RbCdF₃ (rubidium cadmium trifluoride) (Pm-3m, #221) was studied in ML-r2SCAN, where its A^U equals 0.7.